Approximate values from a learned model for known or invented materials (not calculations).

| formula | functional | contact potential across the interface [eV] |
|---|---|---|
| chromium nitride (100) [Fm-3m] with a lanthanum monosulfide (100) [Fm-3m] overlayer | ML-r2SCAN+rVV10 | -1.99 |
| niobium(111) [Im-3m] with a thorium(111) [Fm-3m] overlayer | ML-r2SCAN+rVV10 | -0.14 |
| P6/mmm ScB2(0001) on Fm-3m Co2MnSi(111) | ML-r2SCAN+rVV10 | 1.63 |
| Ni3Ge(110) [Pm-3m] with a chromium(100) [Im-3m] overlayer | ML-r2SCAN+rVV10 | -0.62 |